{"compound": "Cr3Se4", "space_group": "P6_3/m", "method": "ML-r2SCAN", "estimated band gap [eV]": 0.0}
{"compound": "SrGe(PO4)2", "space_group": "P-31m", "method": "ML-r2SCAN+U", "estimated band gap [eV]": 5.4}
{"compound": "AlZr4N3", "space_group": "Pm-3m", "method": "ML-r2SCAN", "estimated band gap [eV]": 0.0}
{"compound": "Hf4Ti2Co3Ni3", "space_group": "P3m1", "method": "ML-r2SCAN", "estimated band gap [eV]": 0.0}
{"compound": "Y24InGa7O48", "space_group": "Cm", "method": "ML-r2SCAN", "estimated band gap [eV]": 4.0}
{"compound": "Ba5SrMg2Si4O16", "space_group": "C2/m", "method": "ML-r2SCAN", "estimated band gap [eV]": 5.5}
{"compound": "Co4Si3P9N2", "space_group": "P3m1", "method": "ML-r2SCAN", "estimated band gap [eV]": 0.0}
{"compound": "Ca5PtAu4", "space_group": "P4/mmm", "method": "ML-r2SCAN", "estimated band gap [eV]": 0.0}